crystal, symmetry, theory, result
B16PPt15, #8, ML-r²SCAN, density of states at the Fermi level 0.185 per eV per atom
Si3N4(0001) (P6_3/m)/TiO2(101) (I4_1/amd) interface, -, ML-r2SCAN+rVV10 with HSE06 band edges, conduction band discontinuity ΔEc (positive if higher in Si3N4) 4.42 eV